Q: What does ML-DFT-r2SCAN give for AgCd2InSe4 (silver cadmium indium selenide) in P42mc?
A: The estimated band gap Eg is 0.5 eV.

Task: estimate the ML-r²SCAN+rVV10 result for Cs2CdBr4 (cesium cadmium bromide) in Pnma.
Answer: estimated band gap Eg 3.9 eV

Task: estimate the ML-r²SCAN+rVV10 result for PdBi4 intermetallic in P4/mmm.
Answer: estimated band gap Eg 0.0 eV

Q: What does ML-DFT-r2SCAN give for Sr2ZnF6 in Cmce?
A: The estimated band gap Eg is 5.7 eV.

Task: estimate the ML-DFT-r2SCAN result for BaSrSiO3(GeN2) in R3c.
Answer: estimated band gap Eg 3.7 eV

Q: What does ML-DFT-r2SCAN give for ZrSiB4 in Pbam?
A: The estimated band gap Eg is 0.0 eV.

Task: estimate the ML-r²SCAN+rVV10 result for Fr2SrCaBr6 (francium strontium calcium bromide) in Fm-3m.
Answer: estimated band gap Eg 5.0 eV

Q: What does ML-r²SCAN+rVV10 give for Hf3ZnGa2As5 (hafnium zinc gallium arsenide) in R-3?
A: The estimated band gap Eg is 0.0 eV.